amorphous Ta55Si25Hf15Ti5 oxide by ML-r²SCAN+rVV10 (remark: a learned potential made the glass) → mass density (ρ) 6.3 g/cc
AsMgPSr2 (P2_1/m) by ML-r²SCAN+rVV10 → average electron effective mass 0.4 mₑ
Li3TaO4 (I-43m), Li and Ta on each other's sites, charge: 0 by ML-DFT-r2SCAN → E_f (close antisite pair) 2.2 eV
phenyl cyanide (C7H5N) (Pc), N self-interstitial, optimal growth conditions for forming the defect by ML-r²SCAN with HSE06 band edges (remark: further charges may be stable) → formation energy with the Fermi level at midgap 3.0 eV
MgB6 (Pm-3m) by ML-DFT-r2SCAN → mean linear CTE at room temperature 6 ppm/K
Ca2O8Ti3(21-30) surface (P6_3mc), from the bulk band edges by ML-DFT-r2SCAN → IP 6.4 eV
SrCa5Cd2O8 (Cmmm) by ML-DFT-r2SCAN → average electron effective mass 0.4 mₑ
CuGe4Ti2(190) surface (Cmcm) by ML-DFT-r2SCAN → WF 4.5 eV